| compound | space group | theory | result |
|---|---|---|---|
| C16H11PN2S4 | P-1 | ML-r²SCAN | r²SCAN energy gap without spin-orbit interaction 2.3 eV |
| Ca6Ta4CuGe3Au3 | C2/m | ML-r²SCAN | interband contribution to ε_2 at 0.75 eV 25 |